Please note that all values here are machine-learned estimates of the indicated method's results, not actual calculations or measurements. Some random noise has been added.

What does estimated r²SCAN+rVV10 give for the relaxed film-substrate work of separation of Ag(111) on Si2N2O(010) (sinoite type) with 7.0 atoms of F per square nanometre trapped beneath the film (remark: this method failed its lab check)? 0.9 J m-2.
Estimated r²SCAN+rVV10 relaxed interfacial work of separation for Ta(110) on GaN(10-10) (wurtzite type) with O at 0.72 monolayer coverage where the two meet (remark: this method failed its lab check): about 1.29 J m-2.
The short answer is that the estimated r²SCAN separation energy per unit area (after relaxation, impurity kept on the side that minimizes the energy) for Pd(111) on HfO2(210) (polar orthorhombic hafnia structure) with F at an areal density of 4.4 nm^-2 trapped beneath the film (remark: not checked against measurements) is 0.96 J m-2.
Q: What is the estimated r²SCAN+rVV10 work of adhesion (energy per area to part the interface into relaxed surfaces, leaving the impurity where the energy is lower) for the interface between Ir(111) and KCl(001) (rock salt type) containing 5.1 atoms/nm² of C (remark: this method failed a lab check: a work of adhesion's change between two substrates)? A: about 0.5 J m-2.
